Surrogate-model predictions

## scandium trialuminide (111) (Pm-3m)/tin(101) (I4₁/amd) stack
ML-estimated r2SCAN+rVV10 results
separation work: 1.66 J/m^2